According to ML-r²SCAN, Ta11VGa2Cu9 (space group R-3m) (remark: without LO-TO splitting) has a maximum zone-center phonon frequency (no LO-TO splitting) of 279 1/cm.
According to ML-r²SCAN, MgSnF$_6$ (space group R-3) has a m$_e$* of 0.67 m0.
According to ML-r²SCAN, FeNi$_2$Ge$_2$ (space group I4/mmm) has a K$_0$ of 150 GPa.
According to ML-r2SCAN with HSE06's shift, a-Si$_{0.76}$La$_{0.16}$Y$_{0.08}$O$_{1.298}$N$_{0.388}$ (remark: a learned potential made the glass; this method failed a lab check) has a predicted optical band gap (Tauc) of 5.29 eV.
According to ML-HSE06, BaSrSiO4 (space group P212121) has a predicted bandgap energy of 6.63 eV.
At the ML-r²SCAN level, LaScPt$_2$Sn$_2$ (space group P-3m1) shows a plasma energy ħω_p of 3.88 eV.
According to ML-r²SCAN, Sc$_6$AlSb$_2$P$_5$Pt$_2$ (space group P-6m2) has a shear modulus of 51 GPa.
At the ML-r²SCAN level, the (301) surface plane of Y$_2$Mo$_3$O$_{12}$ (space group P-42$_1$m) shows a surface energy of 0.60 J/m2.
According to ML-r2SCAN+rVV10, BrF (space group P2$_1$/c) has a m$_e$* of 1.78 m0.
At the ML-r2SCANh level, Ba3Mg45N32 (space group R3) shows an E$_{form}$ of -0.80 eV/atom.
According to ML-r2SCAN+rVV10 with HSE06 band edges, monoclinic ZrS$_3$(001) on top of cubic InP(100) has an E$_v$(film) - E$_v$(substrate) of -1.45 eV.
At the ML-r²SCAN level, Ta$_2$Ir$_3$Pd$_{13}$ (space group P-1) shows a K$_0$ of 223 GPa.
At the ML-r²SCAN level, a dilute Ba impurity in W (space group Im-3m) shows an enthalpy of solution from the pure element of 7.27 eV.
According to an ML model of the study of adsorption in HSE06+D4 (starting from r2SCAN's structures), the (001) surface plane of TiRu$_2$Ga$_5$ (space group P4/nmm) has an E$_{ads}$(H) from HSE06+D4 of -0.37 eV.
According to ML-HSE06, the (131) surface of Ca5SnO6 (space group C2/m) (from the bulk band edges) has a VBM depth below vacuum of 3.78 eV.
According to ML-r2SCAN+rVV10, TiV4S (space group Pm-3m) has a K$_0$ of 177 GPa.